# Output of a DFT surrogate for materials that may not exist

Calculations on Gd$_{3}$ScO$_{6}$ [Cmc2$_{1}$, orthorhombic] with ML-r²SCAN (remark: without LO-TO splitting) yield a top optical phonon of 642 cm-1.

With an ML model of a dielectric-dependent hybrid + SOC, we obtain for the interface of β-Al$_{0.25}$Ga$_{1.75}$O$_{3}$ with β-Ga$_{2}$O$_{3}$ on a (010) β-Al$_{1.5}$Ga$_{0.5}$O$_{3}$ substrate (remark: this method failed a lab check) an electron barrier from the first layer into the second of -0.28 eV.

Calculations on a (-132)-oriented surface of Mn$_{3}$HgPd$_{2}$Rh$_{10}$ [P1, triclinic] with ML-RPBE yield an adsorption energy of OH by RPBE of 0.10 eV.

Calculations on a S atom occupying a Cl lattice site in ErBi$_{2}$O$_{4}$Cl [P4/mmm, tetragonal] with ML-r2SCAN with HSE06 band edges (remark: further charges may be stable; 4f levels left out) yield a transition level above valence band (0/-1) of 1.05 eV.

With ML-r²SCAN, we obtain for a dilute Ta solute in Sc [P6/mmm] a heat of solution from its element of 0.79 eV.

With ML-r2SCAN+rVV10 with HSE06 band edges, we obtain for a Mg atom occupying an Al lattice site in ordered Ga$_{1.5}$Al$_{0.5}$SnTe$_{4}$ [C2/m, monoclinic] (growth conditions most conducive to defect formation) (remark: further charges may be stable) a formation energy with Fermi level in mid gap of 0.06 eV.

With ML-HSE, we obtain for a (20-3)-oriented surface of C$_{8}$H$_{7}$BrO$_{3}$ [C2/c, monoclinic] (from the bulk band edges) an ionization energy of 6.34 eV.

With ML-r2SCAN+rVV10, we obtain for La$_{2}$HfTe$_{5}$ [Pnma, orthorhombic] a hole mass of 0.44 m_e.

With ML-r2SCAN+rVV10, we obtain for IB$_{3}$O$_{8}$ [P2$_{1}$, monoclinic] an energy of formation of -1.66 eV/atom.

Calculations on a (0001)-oriented surface of Ca$_{2}$Lu$_{2}$Te$_{3}$AsPd$_{4}$ [R3m, rhombohedral] with ML-r²SCAN yield a work function of 4.58 eV.

With ML-r2SCAN+rVV10, we obtain for an InGaP$_{2}$ (100) [zincblende (110)]/hexagonal ZnS (0001)A [4H polytype] junction (remark: this method failed a lab check) a work of separation of 1.11 J/m².

Calculations on Sr$_{2}$SnAsP [R3m, rhombohedral] with ML-r2SCAN+rVV10 yield an estimated band gap of 0.46 eV.

Calculations on Hf$_{0.57}$Ge$_{0.23}$Bi$_{0.12}$Si$_{0.08}$O$_{1.94}$ glass with ML-r2SCAN+rVV10 (remark: a learned potential made the glass) yield a Young's modulus of 103 GPa.

Calculations on ScAlSiO5 [C2/c] with ML-r²SCAN yield a hole mass of 2.60 m_e.

With ML-r2SCAN+rVV10, we obtain for Sn$_{0.88}$Ta$_{0.12}$O$_{2.06}$ glass (remark: a learned potential made the glass) a density of 6.75 g/cm³.

Calculations on GaVF6 [P42212] with ML-r2SCAN+rVV10 yield a mean electron mass of 23.3 m_e.

Calculations on BaCuAlSi$_{2}$S$_{7}$ [P3$_{1}$, trigonal] with ML-DD-RSH-CAM with spin-orbit coupling yield an estimated band gap of 3.86 eV.

Calculations on Li$_{3}$GdO$_{4}$ [P-62m, hexagonal] with ML-HSE yield a static permittivity of 14.2.

Calculations on Sr/ZnO (10-10) with ML-r2SCAN with HSE06 band edges (remark: this method failed a lab check) yield an electron barrier of -0.23 eV.

With ML-r²SCAN, we obtain for a (30-31)-oriented surface of YN$_{3}$Zn$_{2}$ [P6/mmm, hexagonal] a surface energy of 0.95 J/m2.

Calculations on Au2ZrGa [Fm-3m] with ML-r²SCAN yield a plasma frequency of 5.98 eV.

With ML-r2SCAN+rVV10, we obtain for Ta$_{0.46}$Ti$_{0.34}$Ge$_{0.2}$O$_{2.23}$ glass (remark: a learned potential made the glass) a density of 5.81 g/cm³.

Calculations on NaTl$_{2}$PbF$_{8}$ [C2/c, monoclinic] with ML-r2SCAN+U (remark: without LO-TO splitting) yield a top optical phonon of 427 cm-1.

Calculations on La$_{6}$In$_{2}$ON [Fm-3m, cubic] with ML-r²SCAN yield a phonon-limited resistivity at 300 K of 36.0 μΩ cm.

With ML-r2SCAN0, we obtain for AuMgVO$_{4}$ [Cmcm, orthorhombic] an estimated band gap of 3.69 eV.

Calculations on BaRh$_{2}$As$_{4}$Se$_{6}$ [P2$_{1}$/c, monoclinic] with ML-r²SCAN yield a bulk modulus of 62 GPa.

With ML-r²SCAN, we obtain for a neutral H monovacancy in In$_{5}$O$_{5}$(OH)Cl$_{4}$ [P2$_{1}$/m, monoclinic] (H-rich limit) a defect formation energy of 3.15 eV.

With ML-r²SCAN, we obtain for ZrW4Mo5 [P4/mmm] an estimated band gap of 0.00 eV.

Calculations on U$_{2}$Nb$_{5}$Zn$_{2}$Cd$_{2}$Rh$_{5}$ [I4/mmm, tetragonal] with ML-r²SCAN yield a plasma frequency of 2.41 eV.

With ML-r²SCAN, we obtain for Ba6Sr5Ca [C2/m] a phonon-limited resistivity at 300 K of 48 μΩ cm.

With ML-HSE, we obtain for beryllium selenide [P4$_{2}$/mnm, tetragonal] an electronic permittivity of 5.26.

Calculations on Co (0001) bonded to Pb-ended tetragonal perovskite-structured PbTiO$_{3}$ (100) with ML-r2SCAN+rVV10 with HSE06 band edges yield an electron barrier of 1.08 eV.